Nd$_3$Cu$_2$B$_2$N$_3$ (room temperature) — ML-estimated tensile modulus: 138 GPa
TiSeO$_5$ (room temperature) — ML-estimated bulk modulus: 61 GPa
Tl4As2O11 (room temperature) — ML-estimated formation enthalpy: -1.1 eV/at.
TeOH$_4$ (No. 160) (room temperature) — ML-estimated a lattice parameter: 7.42 Å
Cd$_2$Cr$_2$O$_7$ (room temperature) — ML-estimated melting point: 1168 kelvins
CaGaIr$_5$ (room temperature) — ML-estimated volume per atom: 15.72 Å³
Cd$_2$Se (room temperature) — ML-estimated bulk modulus: 53 GPa
SrIn$_2$Ge$_{2.8}$Sn$_{1.2}$Ir$_4$ (room temperature) — ML-estimated energy gap: 0.17 eV